Values estimated by a neural network for possibly hypothetical materials (not calculations).

KC3O4N3 (P21/m) by ML-DFT-r2SCAN => electron density of states mass 5.3 m_e
Bi₁₅GdO₂₄ (C2) by ML-DFT-r2SCAN => electron density of states mass 0.60 m_e
K₂Gd₂MnO₆ (C2/m) by ML-r2SCAN+U => electron density of states mass 5.4 m_e
RaCO₃ (Pbcm) by ML-r2SCAN+rVV10 => electron density of states mass 0.64 m_e
AgCu5F12 (P-1) by ML-DFT-r2SCAN => electron density of states mass 8.1 m_e
Y6ReCl10 (P-1) by ML-r2SCAN+rVV10 => electron density of states mass 5.8 m_e
Rh2C3Se3 (R-3) by ML-DFT-r2SCAN => electron density of states mass 2.8 m_e
SrSbNbO6 (P21212) by ML-DFT-r2SCAN => electron density of states mass 1.29 m_e
C₁₁H₁₀N₂O₂Te₂ (P-1) by ML-r2SCAN+rVV10 => electron density of states mass 3.9 m_e
Ca₃BrF₅ (Cmmm) by ML-r2SCAN+rVV10 => electron density of states mass 0.54 m_e
Ac₄TeSeI₄F₄ (C2/c) by ML-DFT-r2SCAN => electron density of states mass 0.82 m_e
Sr₂Ca(OH)₆ (P1) by ML-r2SCAN+U => electron density of states mass 0.47 m_e
K₃₂Li₉Cu₃H₈Cl₂₄ (C2/m) by ML-DFT-r2SCAN => electron density of states mass 0.68 m_e
Fr₃GaTe₃ (P2₁/c) by ML-r2SCAN+rVV10 => electron density of states mass 1.37 m_e
LaYMo₂N₆ (Cm) by ML-DFT-r2SCAN => electron density of states mass 1.37 m_e
In₂GeF₆ (Fmmm) by ML-r2SCAN+rVV10 => electron density of states mass 1.12 m_e
KZnO₃ (P6₃mc) by ML-r2SCAN+U => electron density of states mass 5.5 m_e
Li₂CaCeCl₈ (R3m) by ML-r2SCAN+rVV10 => electron density of states mass 40 m_e
NbF₅ (C2/m) by ML-r2SCAN+rVV10 => electron density of states mass 8.5 m_e
Ca₁₂Sc₄Al₃InSb₁₆ (P6₃) by ML-r2SCAN+rVV10 => electron density of states mass 1.20 m_e
BaSrMn₂B₄O₁₂ (C2/c) by ML-r2SCAN+rVV10 => electron density of states mass 5.5 m_e
BaCa(SeO₄)₂ (P-3m1) by ML-DFT-r2SCAN => electron density of states mass 0.60 m_e
SnGe(VF₄)₂ (C2/m) by ML-DFT-r2SCAN => electron density of states mass 1.59 m_e
Ca₂InGaO₅ (Cmc2₁) by ML-DFT-r2SCAN => electron density of states mass 0.34 m_e